Within ML-r2SCAN meta-GGA, Na₃MoN₃ in P3̄, trigonal is found to have an electron effective mass for density of states calculations of 2.1 m_e. Within ML-HSE06 hybrid DFT, Li3Ga(BO3)2 in P63/mmc is found to have an electronic zero-frequency reflectivity R(0) of 0.060.